ferroelectric orthorhombic HfO2(100)/HfGeO4(001) stack by ML-r²SCAN+rVV10 (remark: this method failed a lab check) -> work of separation 3.23 J/m²